Machine-learning estimates

| Compound | Space group | Method | Centre of the most intense infrared absorption band [cm-1] |
|---|---|---|---|
| SrTi2O5 | Pnma | ML-r²SCAN | 438 |
| BiInS3 | Pnma, #62 | ML-r2SCAN+rVV10 and r2SCAN | 135 |
| MnCa(LaO3)2 | P4/mmm, #123 | ML-r2SCAN+U and HSE06 | 313 |
| RaMgO2 | Pnma, #62 | ML-r²SCAN | 385 |
| CdSnO3 | Pmma, #51 | ML-r²SCAN | 372 |
| Sr9Hf6B2P9N31 | P21/c | ML-r²SCAN | 1089 |
| BaGa2O(BO3)2 | R32, #155 | ML-r²SCAN | 1248 |
| As3O4Cl | P2/c, #13 | ML-r²SCAN | 577 |
| Li2CaTlBr4Cl | Cmcm, #63 | ML-r²SCAN | 248 |
| Pb2NiF6 | P-3, #147 | ML-r2SCAN+U and HSE06 | 231 |
| Mg2Fe(AsO4)2 | P-1 | ML-r2SCAN+U and HSE06 | 777 |
| Sr2SbN2F | Pnma | ML-r²SCAN | 494 |
| KNi(CO3)F | P-6c2 | ML-r2SCAN+U and HSE06 | 1446 |
| CdMnSb4S8 | Cc, #9 | ML-r2SCAN+rVV10 and PBEsol+U | 145 |
| ErBiO4 | P2/c, #13 | ML-r²SCAN | 424 |
| Be2Ga10S17 | P-6m2 | ML-r²SCAN | 424 |
| Rb3MnCl5 | I4/mcm, #140 | ML-r2SCAN+U+rVV10 and HSE06 | 294 |
| LiAuSe2 | Cc, #9 | ML-r²SCAN | 243 |
| CuMoO4 | I4/mcm | ML-PBEsol+U | 738 |
| NaAuF4 | I4/mcm, #140 | ML-r²SCAN | 585 |
| ZnMnIrO6 | P-31c, #163 | ML-r2SCAN+U and HSE06 | 524 |
| ScOsO4 | Pbcn, #60 | ML-r2SCAN+U and HSE06 | 516 |
| MgGa2GeN4 | I-4, #82 | ML-r2SCAN and HSE06 | 563 |
| Li2ZrMnFe2O8 | R3m, #160 | ML-r²SCAN | 327 |
| Bi31RuO32Se16 | P4mm, #99 | ML-r2SCAN+U and HSE06 | 222 |
| AlCo2F9 | C2 | ML-r2SCAN+U and HSE06 | 595 |
| Ga2CO | Pna21, #33 | ML-r²SCAN | 673 |
| Cs2TaPF12 | R-3m, #166 | ML-r²SCAN | 749 |
| Mn4Ta2O9 | Cc, #9 | ML-r2SCAN+U and PBEsol+U | 429 |
| Be3Cd3Sn2S10 | P-4m2, #115 | ML-r2SCAN+rVV10 and r2SCAN | 475 |
| SrPS4 | P-1, #2 | ML-r2SCAN+rVV10 and r2SCAN | 563 |
| KNaGa2Sb8 | Pmn21, #31 | ML-r²SCAN | 144 |